A fitted model's guesses for real and hypothetical materials (not calculations):

Calculations on orthorhombic Ba6Ge2N (Cmce) with ML-r2SCAN+rVV10 yield a smallest intraband plasma frequency of 0.66 eV.
Calculations on monoclinic La6AsSe2Hg3 (C2/m) with ML-r²SCAN yield a smallest intraband plasma frequency of 1.81 eV.
Calculations on monoclinic FePdSb (P21/m) with ML-r²SCAN yield a smallest intraband plasma frequency of 2.47 eV.
With ML-r²SCAN, we obtain for orthorhombic Sc2W3Ge4 (Pnma) a smallest intraband plasma frequency of 1.30 eV.
With ML-r²SCAN, we obtain for tetragonal Lu2Au2Si (P42/mnm) a smallest intraband plasma frequency of 2.33 eV.
Calculations on orthorhombic In3GaBi2 (Pmc21) with ML-r2SCAN+rVV10 yield a smallest intraband plasma frequency of 4.13 eV.
Calculations on orthorhombic LiSb2O5 (Cmcm) with ML-r²SCAN yield a smallest intraband plasma frequency of 0.56 eV.
Calculations on Ti2PdGe (P4/mmm) with ML-r²SCAN yield a smallest intraband plasma frequency of 3.62 eV.